Hf24Ge15Bi [Imm2, #44]
functional: ML-GGA-PBEsol
modulus of elasticity in shear: 84 GPa

La2Au3ZnRu4 [P-4m2]
functional: ML-r2SCAN meta-GGA
modulus of elasticity in shear: 31.6 GPa

cubic Zn2Ti3O8
functional: ML-r2SCAN+U
modulus of elasticity in shear: 56 GPa

CaMg7In4Ga3 [Immm, #71]
functional: ML-r2SCAN meta-GGA
modulus of elasticity in shear: 20.7 GPa

Mg3Zr2Al3B3O16 [P21/c]
functional: ML-r2SCAN meta-GGA
modulus of elasticity in shear: 108 GPa

TiGa2Sn2 [P-3m1]
functional: ML-r2SCAN meta-GGA
modulus of elasticity in shear: 22.9 GPa

TiRe2B6 [P6_3/mmc, #194]
functional: ML-r2SCAN meta-GGA
modulus of elasticity in shear: 242 GPa

La2Mn2GaGe7 [Pmma]
functional: ML-r2SCAN meta-GGA
modulus of elasticity in shear: 47.2 GPa

Tl2In2Mo2Se6O5 [P4_2/mnm, #136]
functional: ML-r2SCAN+U
modulus of elasticity in shear: 11.6 GPa

Mn2Ag3Mo3Se6O26 [P4_12_12, #92]
functional: ML-r2SCAN+U
modulus of elasticity in shear: 21.6 GPa

ScAgPd2Ga2 [P-3m1]
functional: ML-r2SCAN meta-GGA
modulus of elasticity in shear: 33.6 GPa

AcLaNi2 [Amm2]
functional: ML-r2SCAN meta-GGA
modulus of elasticity in shear: 15.0 GPa